Estimates, from a fitted model

Columns: ML-estimated band gap [electron volts]; ML-estimated highest Raman-active frequency [cm⁻¹]
Li2TiSeO6: 3.62 870
Na2Gd2Zr3O10 (space group I4/mmm): 5.03 760
InIrClO3: 1.06 720
Rb4Tb2Cd2Se6S: 2.48 250
Rb0.25Cs0.75MgS2Au (space group Cmme): 2.92 400
Tl3P0.5As0.5Se3: 1.39 350
RbSbSe6: 1.60 270
Al0.51In0.49As: 1.58 360
RbSrAsS4 (space group Pnma): 2.82 450
RbAsPbO4: 3.89 850
Sr0.7Ba0.3CoAs2O7: 3.11 950
EuAg2SiSe4 (space group P3_1): 2.04 390
V2Ni5O10: 2.21 840
Cu2.05Mn0.98Sn0.8415Ge0.1485Se4: 1.26 260
Cu2FeSn0.97Si0.03Se4: 1.15 280
CaSn0.3Cu2Ge0.7Se4: 1.66 290
BaGa2SnS6: 2.88 400
Cu2Si4B2O13: 3.93 1300
Y3GdNi4Se10: 0.52 250
Na0.32K0.68FeSe2: 0.86 300
Sr1.614Eu0.15H2.529I: 2.34 990
KNbSiO5: 3.92 1100
SrReH9: 3.73 2100
Eu2Al4GaB13H10O29: 3.35 2400